a film of YPt₂(110) on LaOS(110), fit 3 was studied in ML-r2SCAN+rVV10 with HSE06 band edges (remark: this method failed a lab check), where its hole Schottky barrier equals 1.23 eV. Rb₂CsBP₂ in C2/m was studied in ML-r2SCAN+rVV10, where its m*_DOS (electrons) equals 0.97 m₀. Within ML-r2SCAN+rVV10, C₈H₈ClN₃O₂S in P1̄ is found to have an E_CB2 − E_CB1 of 0.05 eV. Tl₂CeLaSe₄ in P2/m was studied in ML-r2SCAN+rVV10, where its SOC-corrected formation energy equals -1.56 eV/atom.